Q: What does ML-r2SCAN give for HgCrTeO$_6$ (#163)?
A: The conduction-band effective mass is 8 m_0.

Task: estimate the ML-r2SCAN result for Ba$_2$Y$_2$S$_5$ (#2).
Answer: conduction-band effective mass 0.7 m_0

Q: What does ML-r2SCAN+rVV10 give for Sr$_4$P$_2$OS$_{10}$ (#29)?
A: The conduction-band effective mass is 1.9 m_0.

Task: estimate the ML-r2SCAN+rVV10 result for C$_9$H$_{10}$NO$_9$Tb (#2).
Answer: conduction-band effective mass 7 m_0

Q: What does ML-r2SCAN+U give for cubic BiAl3O8 (P4_332)?
A: The conduction-band effective mass is 1.3 m_0.

Q: What does ML-r2SCAN+rVV10 give for Cs$_3$Ba$_3$PuSnS$_8$ (#1)?
A: The conduction-band effective mass is 17 m_0.

Task: estimate the ML-r2SCAN+U result for V5Sb(PO4)6 (P1).
Answer: conduction-band effective mass 31 m_0

Task: estimate the ML-r2SCAN result for Ho3GaO6 (Cmc21).
Answer: conduction-band effective mass 0.4 m_0